Estimates, from a fitted model

Columns: ML-estimated Young's modulus [GPa]; ML-estimated melting temperature [K]; ML-estimated Debye temperature θ_D [kelvins]; ML-estimated thermal conductivity [W/m·K]; ML-estimated formation enthalpy [eV/atom]
CeSn4P12 (space group Im-3): 85 1000 316 2.9 -0.32
Nb0.02Ta0.98C0.93: 507 4000 594 54 -0.74
monoclinic Tm2CSi2Co2 (space group No. 12): 199 1800 387 7.7 -0.74
Se5Ge4: 37.0 760 193 1.3 -0.29
Eu3ScTa5Te7: 69 1700 177 1.1 -0.94
PtRh6B3: 218 1600 333 15 -0.32
P3Sn2.8Ge1.2: 81 780 275 12 -0.11
Mg8Sc2C9N: 155 1800 631 6.7 -0.20